All results below come from a machine-learned surrogate that estimates what the named method would give; none is a calculation or measurement. Some random noise has been added.

The entry for In on the Si sublattice located at the Si(001)/HfSn boundary (remark: an idealized interface) records the surrogate r2SCAN dopant segregation energy (best interface site relative to the semiconductor interior, negative if the interface is preferred) as -1.4 eV.
For the Nb3Pt/Si(001) heterointerface hosting an interstitial Sc atom (remark: an idealized interface), we find the surrogate r2SCAN minimum segregation energy (interface minus semiconductor interior, at the most favourable site) to be -2.8 eV.
Modelling an extra Cr atom between lattice sites next to the Ni_i defect in Ge with surrogate HSE06, one finds that the neutral-state binding energy is 0.9 eV.
Within the surrogate HSE06 approximation, the total neutral-cluster binding energy for the PC3V cluster in silicon takes the value 3.0 eV.
For reference, the surrogate r2SCAN solute segregation energy (energy with the dopant at its preferred interface site less that with it in the semiconductor) for a single S atom replacing Si at the buried interface of ZrGe2-covered Si(001) (remark: an idealized interface) is about -1.7 eV.
System: the 1NN complex of a single Se atom replacing O with the Te_O substitutional defect in MgO (Fm-3m); functional: surrogate HSE06; pair stabilization energy (energy saved by combining two neutral defects into a neutral complex): -0.5 eV.
For the interface segregation energy of the Hf interstitial at the interface between amorphous HfO2 and Si(001) (remark: an idealized interface; a learned potential made the glass), surrogate r2SCAN yields -2.6 eV.
Surrogate HSE06 | a complex of Re at a site normally held by Al and a single Al vacancy at nearest-neighbour separation in LaAlO3 | neutral complex binding energy | 2.03 eV
Surrogate r2SCAN predicts the relaxed interfacial work of separation for rock salt-type VC(001) covered first with 1.4e15 atoms/cm² of H and then with RuAl(110) (remark: not checked against measurements) to be about 0.3 J/m².
Entry for a pair of adjacent defects in SiGe, ordered as zinc blende (the real alloy is random) comprising the Cr_i defect and the Se_Si substitutional defect: surrogate HSE06 association energy (energy released on pairing, with all species neutral) = 0.59 eV.
The table lists the surrogate HSE06 neutral-pair binding energy for the O-on-As substitution immediately neighbouring interstitial Al in BAs (F-43m) as 3.9 eV.
In this work, the relaxed separation energy per unit area for an overlayer of Ru(0001) on B-ended aluminium diboride-type VB2(0001) with 9.3e14 atoms/cm² of Mg at the buried interface (remark: not checked against measurements) at the surrogate r2SCAN level is 2.56 J/m2.
Note on Mo at an interstitial site next to a single Zr interstitial in θ-Al2O3: neutral binding energy (referenced to the two isolated neutral defects, positive if pairing is favoured) with surrogate HSE06 is about 1.8 eV.
The table lists the surrogate r2SCAN relaxed work of separation for Fe(110) in contact with O-ended PdCoO2(0001) (delafossite structure) across an interface containing an amount of O equivalent to 0.42 ML (remark: not checked against measurements) as 1.0 J/m².
The surrogate HSE06 prediction for the binding energy (neutral pair relative to its separate neutral parts, positive if bound) of a single Se atom replacing Si and interstitial Cr side by side in silicon is about 0.3 eV.
With exchange and correlation described by surrogate r2SCAN, the relaxed separation work (lower of the values for leaving the impurity on the film or on the substrate) for a film of Au(111) on rutile-type OsO2(110) with 2.1 atoms of C per square nanometre at the interface (remark: not checked against measurements) is about 0.42 J/m².
We report the surrogate HSE06 defect-defect binding energy for Ga at a site normally held by Zn directly beside an extra O atom between lattice sites in zinc-blende ZnS (remark: all defects neutral) as 2.4 eV.
